Estimates from a network trained on simulations for real and hypothetical materials

ML-HSE06 with spin–orbit coupling gives an AlSb/In0.25Al0.5Ga0.25Sb heterostructure, strained to In0.125Al0.875Sb (001) (remark: this method failed a lab check) an E_v(AlSb) - E_v(In0.25Al0.5Ga0.25Sb) of -0.24 eV. ML-HSE06 with spin–orbit coupling gives an In0.375Ga0.625As0.8125Sb0.1875/In0.4375Ga0.5625As0.8125P0.1875 heterostructure, strained to GaAs (001) (remark: this method failed a lab check) an E_v(In0.375Ga0.625As0.8125Sb0.1875) - E_v(In0.4375Ga0.5625As0.8125P0.1875) of 0.39 eV. ML-HSE06 with spin–orbit coupling predicts that an Al0.5625Ga0.4375As0.875Sb0.125/ZnCdSe (Zn fraction 0.25) heterostructure, strained to InP (001) (remark: this method failed a lab check) has an E_v(Al0.5625Ga0.4375As0.875Sb0.125) - E_v(Zn0.25Cd0.75Se) of 0.82 eV. ML-HSE06 with spin–orbit coupling gives an In0.0625Al0.9375As0.9375Sb0.0625/AlAsP (P fraction 0.8125) heterostructure, strained to GaP (001) (remark: this method failed a lab check) an E_v(In0.0625Al0.9375As0.9375Sb0.0625) - E_v(AlAs0.1875P0.8125) of 0.80 eV. ML-HSE06 with spin–orbit coupling gives an In0.3125Al0.4375Ga0.25N/CdZnO (Cd fraction 0.1875) heterostructure, strained to AlN (0001) (remark: this method failed a lab check) an E_v(In0.3125Al0.4375Ga0.25N) - E_v(Cd0.1875Zn0.8125O) of -0.09 eV. ML-HSE06 with spin–orbit coupling gives an In0.5Al0.1875Ga0.3125As/In0.6875Al0.3125As0.875P0.125 heterostructure, strained to GaAs (001) (remark: this method failed a lab check) an E_v(In0.5Al0.1875Ga0.3125As) - E_v(In0.6875Al0.3125As0.875P0.125) of 0.05 eV. ML-HSE06 with spin–orbit coupling predicts that an InP/In0.25Al0.75As0.4375Sb0.5625 heterostructure, strained to AlAs (001) (remark: this method failed a lab check) has an E_v(InP) - E_v(In0.25Al0.75As0.4375Sb0.5625) of -0.80 eV. ML-HSE06 with spin–orbit coupling gives an InGaSb (In fraction 0.25)/AlGaSb (Al fraction 0.1875) heterostructure, strained to InP (001) (remark: this method failed a lab check) an E_v(In0.25Ga0.75Sb) - E_v(Al0.1875Ga0.8125Sb) of 0.18 eV.